Estimates from a network trained on simulations for real and hypothetical materials (not calculations):

- orthorhombic BaZnOS(010) with a rhombohedral As(0001) overlayer: ML-r2SCAN+rVV10 with HSE06 band edges (remark: this method failed a lab check) φBn 1.32 eV
- trigonal MgBe2N2(0001) with an orthorhombic BaPd(010) overlayer: ML-r2SCAN+rVV10 with HSE06 band edges (remark: this method failed a lab check) φBn 2.37 eV
- rhombohedral RbSmS2(10-14) with a fcc Rh(110) overlayer: ML-r2SCAN+rVV10 with HSE06 band edges (remark: this method failed a lab check; 4f levels left out) φBn 0.92 eV
- rhombohedral GaBO3(10-14) with a bcc Nb(110) overlayer: ML-r2SCAN+rVV10 with HSE06 band edges (remark: this method failed a lab check) φBn 1.70 eV
- P63/mmc Nb4AlC3(0001) on R-3c Ga2O3(0001), fit 3: ML-r2SCAN+rVV10 with HSE06 band edges (remark: this method failed a lab check) φBn 0.54 eV
- Fm-3m TiC(100) on Pnma YF3(010): ML-r2SCAN+rVV10 with HSE06 band edges (remark: this method failed a lab check) φBn 3.73 eV
- antifluorite K2Te(111) with a rhombohedral Bi(01-12) overlayer: ML-r2SCAN+rVV10 with HSE06 band edges (remark: this method failed a lab check) φBn 1.58 eV
- P4/mmm Ba2Nb5O9(001) on Cmcm NaAlF4(010): ML-r2SCAN+rVV10 with HSE06 band edges (remark: this method failed a lab check) φBn 1.54 eV
- c-BN(100) with a hexagonal ScB2(10-11) overlayer: ML-r2SCAN+rVV10 with HSE06 band edges (remark: this method failed a lab check) φBn 2.94 eV
- P63/mcm Zr5Si3(0001) on Pnma SrHfO3(001): ML-r2SCAN+rVV10 with HSE06 band edges (remark: this method failed a lab check) φBn 1.24 eV
- Fm-3m Pt(100) on R-3 CaPtF6(01-12): ML-r2SCAN+rVV10 with HSE06 band edges (remark: this method failed a lab check) φBn 1.18 eV
- tetragonal Ba2ZrO4(001) with an orthorhombic NiSi(001) overlayer: ML-r2SCAN+rVV10 with HSE06 band edges (remark: this method failed a lab check) φBn 0.54 eV